Surrogate-model predictions

{"formula": "polar orthorhombic HfO2", "case": "1NN complex of the N_O substitutional defect with Hf occupying one O site", "xc": "ML-HSE06", "remark": "shallow levels aren't counted", "+7/+5 level, VBM-referenced [eV]": 1.01}